Task: estimate the ML-HSE result for Mn<sub>2</sub>MgI<sub>6</sub> (C2/m, monoclinic).
Answer: predicted band gap 3.6 eV

Q: What does ML-r²SCAN give for Ba2P2O7 (P21/c) (at 300 K)?
A: The lattice thermal conductivity κ<sub>pure</sub> of isotopically pure material is 0.9 W/(m K).

Q: What does ML-r²SCAN+rVV10 give for amorphous Sn51Zn28Si14Ga7 oxide (remark: a learned potential made the glass)?
A: The elastic modulus is 110 GPa.

Q: What does ML-r²SCAN give for the Cu(Re) alloy at 900 K?
A: The segregation free energy at grain boundaries (ΔF<sub>seg</sub>) is -0.3 eV.

Task: estimate the ML-r²SCAN result for La3Se4 on InAs(001).
Answer: interfacial energy 0.5 J/m²

Q: What does an ML model of the study of adsorption in HSE06 (starting from r²SCAN+rVV10's structures) give for the (0001) surface of Al3B (R-3m)?
A: The energy of adsorption of CO from the Heyd–Scuseria–Ernzerhof (HSE06) functional is -0.6 eV.

Q: What does ML-r²SCAN+rVV10 give for KAl<sub>2</sub>GeAs (I4/mcm, tetragonal) (temperature: 300)?
A: The isotope-pure κ<sub>ph</sub> at T = 300 K, averaged over directions (BTE, r2SCAN) is 6 W/(m K).

Task: estimate the ML-r²SCAN result for the (210) face of AgY₃N (Pm3̄m, no. 221).
Answer: work function 2.9 eV

Task: estimate the ML-r²SCAN result for Co14PtGe (Amm2).
Answer: predicted band gap 0.0 eV

Task: estimate the ML-r²SCAN result for GaGeO<sub>3</sub> (P-31m, trigonal).
Answer: ε<sub>∞</sub> (r2SCAN) 3.7

Q: What does ML-r²SCAN with HSE06 band edges give for a Hf<sub>5</sub>Si<sub>3</sub> contact to silicon(100), with Pd segregation (remark: this method failed a lab check)?
A: The Schottky barrier to the conduction band is 0.4 eV.

Q: What does an ML model of a dielectric-dependent hybrid + spin-orbit coupling give for the SrTi<sub>0.25</sub>Hf<sub>0.75</sub>O<sub>3</sub>/lanthanum scandate heterojunction, coherently strained to (001)-oriented PbZr<sub>0.5</sub>Hf<sub>0.5</sub>O<sub>3</sub> (remark: this method failed a lab check)?
A: The conduction band offset (LaScO<sub>3</sub> relative to SrHf<sub>0.75</sub>Ti<sub>0.25</sub>O<sub>3</sub>) is 1.4 eV.

Task: estimate the ML-r²SCAN result for CsAg<sub>2</sub>RhF<sub>6</sub> (R-3, rhombohedral).
Answer: conduction-band effective mass 1.1 m₀

Q: What does ML-r²SCAN give for UZr<sub>2</sub>N<sub>3</sub> (C2/m, monoclinic)?
A: The modulus of rigidity is 128 GPa.

Q: What does ML-r²SCAN give for LaRh<sub>2</sub>Zn<sub>4</sub> (P4<sub>2</sub>/mnm, tetragonal)?
A: The ħω_p is 4.5 eV.

Q: What does ML-r²SCAN give for Cs<sub>2</sub>Mn<sub>2</sub>ZnAlAs<sub>4</sub> (C222, orthorhombic)?
A: The modulus of rigidity is 18 GPa.

Task: estimate the ML model of a dielectric-dependent hybrid + spin-orbit coupling result for the β-Al<sub>1.25</sub>In<sub>0.5</sub>Ga<sub>0.25</sub>O<sub>3</sub>/β-Ga<sub>2</sub>O<sub>3</sub> heterojunction, coherently strained to (010)-oriented β-Al<sub>0.25</sub>Ga<sub>1.75</sub>O<sub>3</sub> (remark: this method failed a lab check).
Answer: valence band offset (β-Al<sub>1.25</sub>In<sub>0.5</sub>Ga<sub>0.25</sub>O<sub>3</sub> relative to β-Ga<sub>2</sub>O<sub>3</sub>) -0.1 eV

Task: estimate the ML-r²SCAN result for La<sub>2</sub>ScAu<sub>6</sub> (C2/m, monoclinic).
Answer: predicted band gap 0.0 eV

Task: estimate the ML-r²SCAN result for the GdPt<sub>4</sub>I (100) surface (F-43m, cubic).
Answer: work function 4.5 eV

Q: What does ML-r²SCAN with HSE06's shift give for amorphous Zr87Zn13 oxide (remark: a learned potential made the glass; this method failed a lab check)?
A: The predicted E<sub>Tauc</sub> is 5.1 eV.

Q: What does ML-HSE06 + spin-orbit coupling give for the germanium/Al<sub>0.75</sub>In<sub>0.25</sub>P heterojunction, coherently strained to (001)-oriented GaAs (remark: this method failed a lab check)?
A: The conduction band offset (In<sub>0.25</sub>Al<sub>0.75</sub>P relative to Ge) is -0.1 eV.

Q: What does ML-r²SCAN give for crystalline Ti3Ir on amorphous ZrO2 with 7 O/nm² between them (remark: a learned potential made the glass; this method failed a lab check)?
A: The EWF is 3.7 eV.

Task: estimate the ML-HSE result for Sr<sub>6</sub>S<sub>5</sub> (C2/m, monoclinic).
Answer: predicted band gap 0.0 eV

Q: What does ML-r²SCAN give for amorphous BaZrAlO<sub>x</sub>N<sub>y</sub> (Ba:Zr:Al = 73:22:5, O:N = 15:85) (remark: a learned potential made the glass)?
A: The static dielectric constant is 18.

Q: What does ML-r²SCAN+rVV10 give for amorphous Hf<sub>0.63</sub>Zr<sub>0.19</sub>Y<sub>0.18</sub>O<sub>1.91</sub> (remark: a learned potential made the glass)?
A: The material density is 8.0 g cm⁻³.

Task: estimate the ML-r²SCAN and HSE06 result for Dy3BeCrS7 (P63).
Answer: ε(0) 15

Task: estimate the ML model of the study of adsorption in HSE06+D4 (starting from r²SCAN's structures) result for the Hf<sub>5</sub>Zr<sub>3</sub>N<sub>8</sub> (01-12) surface (R-3m, rhombohedral).
Answer: energy of adsorption of oxygen from D4-corrected HSE06 -1.1 eV

Q: What does ML-r²SCAN with HSE06 band edges give for F incorporated on the S sublattice in IrSbS (Pbca, orthorhombic) (in the growth that favours it most) (remark: further charges may be stable)?
A: The formation energy with the Fermi level at midgap is 1.7 eV.

Q: What does ML-r²SCAN+rVV10 give for amorphous P<sub>7</sub>Sb<sub>19</sub>Se<sub>74</sub> (remark: a learned potential made the glass)?
A: The elastic modulus is 17 GPa.

Task: estimate the ML-r²SCAN result for Sc<sub>5</sub>Fe<sub>5</sub>Ge<sub>3</sub>Te<sub>5</sub> (P6<sub>3</sub>/mcm, hexagonal).
Answer: ρ(300 K) 139 μΩ·cm

Task: estimate the ML-r²SCAN result for Mn<sub>3</sub>Al<sub>2</sub>Sb (Cmmm, orthorhombic).
Answer: formation energy -0.2 eV per atom

Task: estimate the ML-r²SCAN result for amorphous Si84Sc16 oxide (remark: a learned potential made the glass).
Answer: formation energy E<sub>f</sub> -3.0 eV per atom